Formula	Symmetry	Functional	Optical permittivity ε<sub>opt</sub>
Ni<sub>2</sub>Gd<sub>2</sub>O<sub>5</sub>	Cmcm, no. 63	ML-r²SCAN+U and HSE06	4.8